Machine-learning estimates, not calculations

At the ML-r2SCAN+rVV10 level, Cmce Ga(111) grown on Pnma BaCO3(001) (remark: this method failed a lab check: work of separation) shows a work of separation of 0.46 J m⁻².

At the ML-r2SCAN+rVV10 level, P-6m2 MoP(10-10) on P63mc BeO(11-20) (remark: this method failed a lab check: work of separation) shows a work of separation of 0.46 J m⁻².

According to ML-r2SCAN+rVV10, Pm-3m HoHg(100) grown on P4_2/mnm RuIn3(001) (remark: this method failed a lab check: work of separation) has a work of separation of 2.84 J m⁻².

According to ML-r2SCAN+rVV10, Ama2 Sr2SnS4(100) on P4/nmm BaZrN2(001) has a work of separation of 0.74 J m⁻².